Machine-learning estimates, not calculations

A Sn–Sn defect pair (Sn(Al)–Sn(Al)) in theta-Al2O3 was studied in ML-estimated HSE, where its binding energy E_b (energy cost of separating the pair) for (Sn(Al)–Sn(Al))^{2-} from Sn(Al)^{-} + Sn(Al)^{-} equals 0.04 eV. A defect pair of F at an interstitial site and vanadium at an interstitial site in monoclinic HfO2 was studied in ML-estimated HSE, where its binding energy E_b (energy cost of separating the pair) for (F(i)–vanadium(i))^{+} from F(i)^{-} + vanadium(i)^{2+} equals 0.83 eV.